Surrogate-model predictions

{"compound": "Cmcm NiB(110) on P-3m1 MgI2(01-11)", "method": "ML-r2SCAN+rVV10", "remark": "this method failed a lab check: work of separation", "work of interfacial separation [J m-2]": 0.9}
{"compound": "Pm-3m NdHg(111) on Pmn21 WTe2(001)", "method": "ML-r2SCAN+rVV10", "work of interfacial separation [J m-2]": 1.2}
{"compound": "Ta(110) on a Sn-terminated CaSnO3(010) substrate", "method": "ML-r2SCAN+rVV10", "remark": "this method failed a lab check: a work of adhesion's change between two substrates", "work of separation (WoS) [J m-2]": 4}
{"compound": "body-centered cubic Ta(100)/rhombohedral BaGeF6(11-20)", "method": "ML-r2SCAN+rVV10", "remark": "this method failed a lab check: work of separation", "work of interfacial separation [J m-2]": 1}
{"compound": "α-B6O(0001)/rhombohedral MgPdF6(01-12)", "method": "ML-r2SCAN+rVV10", "work of interfacial separation [J m-2]": 5.4}
{"compound": "B32 LiGa(111)/B2 TmTl(111)", "method": "ML-r2SCAN+rVV10", "work of interfacial separation [J m-2]": 1.5}
{"compound": "hexagonal Re(0001)/orthorhombic TcP3(100)", "method": "ML-r2SCAN+rVV10", "remark": "this method failed a lab check: work of separation", "work of interfacial separation [J m-2]": 3.6}
{"compound": "RuAl(110) on YF3(010) (β-YF3 structure)", "method": "ML-r2SCAN+rVV10", "remark": "this method failed a lab check: a work of adhesion's change between two substrates", "work of separation (WoS) [J m-2]": 0.4}
{"compound": "orthorhombic YSi(010)/marcasite-type NiSb2(101)", "method": "ML-r2SCAN+rVV10", "work of interfacial separation [J m-2]": 1.9}
{"compound": "Im-3m Ir3Ge7(110) on Pm-3m YbHg(110)", "method": "ML-r2SCAN+rVV10", "work of interfacial separation [J m-2]": 2.4}
{"compound": "orthorhombic Pd3S(111)/CrB-type TaB(111)", "method": "ML-r2SCAN+rVV10", "work of interfacial separation [J m-2]": 4}
{"compound": "trirutile-type Bi2MgO6(110)/monoclinic Cu2SiSe3(010)", "method": "ML-r2SCAN+rVV10", "work of interfacial separation [J m-2]": 1.6}